Estimates, from a fitted model

Columns: ML-estimated elastic constant C44 [GPa]; ML-estimated linear thermal expansion coefficient [10⁻⁶/K]; ML-estimated highest optical phonon frequency [cm⁻¹]; ML-estimated atomic volume [Å^3]; ML-estimated bulk modulus B [GPa]
Mn3Ga2Si3O12 is 83 6.5 1000 10.16 172
Ce0.4Nd0.6B6.2 is 88 5.5 1300 9.94 178
Fe0.56O0.44 is 44.1 13.5 550 10.71 138
R-3m AlOF is 102 7.4 770 9.59 159
Pr0.02Sm0.98 is 20.4 12.5 120 33.4 36.9
NiCuCr is 98 13.0 290 11.85 155
Ni0.9Cr0.1 is 139 12.8 290 11.01 195
Ta0.2Ti1.8InC is 93 9.2 640 15.02 147
Fm-3m PdNiNb is 103 10.0 240 14.32 205
ZrFe1.9Co0.1 is 76 10.3 330 14.77 144
Zn3As2S6 is 18.6 13.6 400 21.8 31.6
ordered K0.5Rb0.5Br is 4.41 38.3 120 38.7 14.4
ZnCsF3 is 22.3 20.6 410 17.15 43.3
W7TaCs is 64 7.5 270 18.74 169
CaNi(CO3)2 is 45.2 13.3 1500 10.37 104